At the ML-r²SCAN level, cesium magnesium chloride (space group P6<sub>3</sub>/mmc) shows a r²SCAN bandgap excluding SOC of 6.13 eV.
According to ML-r2SCAN+rVV10 and r2SCAN, K<sub>3</sub>BiSb<sub>6</sub>Se<sub>12</sub> (space group P-3) has a hole Fröhlich parameter α<sub>h</sub> of 2.07.
According to ML-r2SCAN+rVV10, P-6m2 WN(10-12) on R-3c RhF3(01-12) has a d<sub>min</sub> (film–substrate) of 1.93 Å.
At the ML-HSE level, YbCrF<sub>6</sub> (space group R-3) shows a n of 1.495.